All values below are estimates from a machine-learned model of what the named method would give, not calculations or measurements. Some random noise has been added.

According to estimated HSE06, the binding energy (neutral pair relative to its separate neutral parts, positive if bound) for a single F interstitial in the first coordination shell of the Cr_i defect in germanium equals 1.1 eV.
Estimated HSE06 predicts the total cluster binding energy for a vacancy decorated with one C and three Bi on adjacent substitutional sites in silicon (remark: all defects neutral) to be 6.37 eV.
Method: estimated HSE06; property: binding energy; structure: the nearest-neighbour pair of Zn at a site normally held by Ge and Zn at an interstitial site in SiGe, ordered as zinc blende (the real alloy is random) (remark: all defects neutral); value: 2.08 eV.
When substitutional Mg on the Si site adjacent to interstitial Pt in SiGe (F-43m) is treated with estimated HSE06, the pair binding energy (energy of the isolated neutral defects minus that of the neutral pair) is 1.7 eV.
The association energy (energy released on pairing, with all species neutral) that estimated HSE06 assigns to an extra Ni atom between lattice sites in the first coordination shell of the Ni interstitial in germanium is 0.8 eV.
The short answer is that the estimated HSE06 neutral complex binding energy for interstitial Au immediately neighbouring the Mn_i defect in SiGe is 0.7 eV.
The estimated HSE06 data give the neutral-pair binding energy (positive when the pair is more stable than its separate neutral parts) for the nearest-neighbour configuration of an extra Pd atom between lattice sites and interstitial Zr in Si as 1.18 eV.
